Learned estimates of DFT results.

With ML-r2SCAN+rVV10 with HSE06 band edges, we obtain for monolayer PbI2 on Pb(111) (remark: this method failed a lab check) an Ec − EF at the interface of -0.30 eV.